Estimates from a network trained on simulations for real and hypothetical materials (not simulated directly).

At the ML-hybrid DFT (HSE06) level, the point defect N_Te in Mg2SeTe [R3m, rhombohedral] (remark: further charges may be stable) shows a (0/-) level relative to the valence band maximum of 0.38 eV.
At the ML-hybrid DFT (HSE06) level, C on N's site in Al3O3N [R-3m] (remark: further charges may be stable) shows a (+/0) level relative to the valence band maximum of 1.74 eV.
According to ML-DFT (r2SCAN), Mn3Mo2Si [P63/mmc, hexagonal] has a heat of formation of -0.17 eV atom⁻¹.
At the ML-r2SCAN+rVV10 level, AuO4Te [P-1, triclinic] shows an electron effective mass m* of 1.62 m_e.
At the ML-DFT (r2SCAN) level, CdCu4Ir2Mn2Sm6 [Cm, monoclinic] (remark: 4f levels left out) shows a predicted bandgap energy of 0.00 eV.
According to ML-DFT (r2SCAN), the neutral point defect Va_Co in Co5Mn6Pt [Cm, monoclinic] (under cobalt-rich conditions) has a defect formation energy of 1.71 eV.
According to ML-r2SCAN+rVV10 with HSE06 band edges, the cubic SrTl(110)/trigonal Se(10-10) contact (remark: this method failed a lab check) has a φBn of 0.85 eV.
According to ML-r2SCAN+rVV10 with HSE06 band edges, a NiAl(110) coating on rutile-structured SnO2(110) has a φBn of -0.32 eV.
At the ML-DFT (r2SCAN) level, Ce2DyGa5Sn [Fd-3m, cubic] shows a heat of formation of -0.67 eV atom⁻¹.
At the ML-r2SCAN+rVV10 level, Cl3LiMg [R-3, rhombohedral] shows a heat of formation of -2.17 eV atom⁻¹.
At the ML-r2SCAN+rVV10 with HSE06 band edges level, the rock-salt TbN(100)/wurtzite-derived Zn2PN3(100) interface (remark: 4f levels left out) shows a VBM of the film relative to the substrate of 1.20 eV.
At the ML-DFT (r2SCAN) level, AlBeO4V [R3m, rhombohedral] shows an electron effective mass m* of 8.2 m_e.